Rough figures, taken from calculations and perturbed at random.

The short answer is that the approximate r²SCAN+rVV10 with HSE06 band edges conduction-band edge of CdI2 above that of PtSe2 for CdI2/PtSe2 bilayer is about 0.72 eV.
Within the approximate r²SCAN+rVV10 with HSE06 band edges approximation, the conduction-band edge of ScOBr above that of WS2 for ScOBr/WS2 bilayer takes the value about 0.6 eV.
Checked the approximate r²SCAN+rVV10 with HSE06 band edges conduction-band edge of HfS2 above that of ZrNCl for HfS2 on ZrNCl and got about 0.13 eV.
For reference, the approximate r²SCAN+rVV10 with HSE06 band edges conduction-band edge of MoSSe above that of GaGeTe for MoSSe/GaGeTe bilayer is 0.05 eV.
With exchange and correlation described by approximate r²SCAN+rVV10 with HSE06 band edges, the conduction-band edge of MoTe2 above that of InSe for MoTe2 on InSe is 0.87 eV.
